# Properties predicted by machine learning

Ti6BP2 (P-62m) / ML-r2SCAN / lowest plasmon energy: 19.6 eV
La4SnPS2 (P2/m) / ML-r2SCAN+rVV10 / lowest plasmon energy: 12.2 eV
Ta5Pd4Al (P4/mmm) / ML-r2SCAN / lowest plasmon energy: 16.1 eV
Ir5CrTc4 intermetallic (P4/mmm) / ML-r2SCAN / lowest plasmon energy: 12.3 eV
HfPt2Ag intermetallic (I4/mmm) / ML-r2SCAN / lowest plasmon energy: 12.7 eV
Sr3Si3P2Rh8 (P4mm) / ML-r2SCAN / lowest plasmon energy: 15.3 eV
U2Co3Si5 (Ibam) / ML-r2SCAN / lowest plasmon energy: 18.4 eV
Pu4Bi2SeS (R-3m) / ML-r2SCAN+rVV10 / lowest plasmon energy: 14.6 eV
Sc2RhGa5 intermetallic (I4/mmm) / ML-r2SCAN / lowest plasmon energy: 14.9 eV
ordered SnTe0.5Se0.5 (R-3m) / ML-r2SCAN+rVV10 / lowest plasmon energy: 14.4 eV
La16Mg3InCu4 intermetallic (R-3m) / ML-r2SCAN / lowest plasmon energy: 10.6 eV
MoRu6Al5 intermetallic (Cmmm) / ML-r2SCAN / lowest plasmon energy: 22.5 eV
Sc2Mg2Ag2AuFe (P-4m2) / ML-r2SCAN / lowest plasmon energy: 11.4 eV
La14Zr2Ga28Co3Cu7Rh21 (P3m1) / ML-r2SCAN / lowest plasmon energy: 13.4 eV
Bi3YSe4 (Cmmm) / ML-r2SCAN+rVV10 / lowest plasmon energy: 11.9 eV
Ti3In2Sn4 (C2/m) / ML-r2SCAN / lowest plasmon energy: 14.4 eV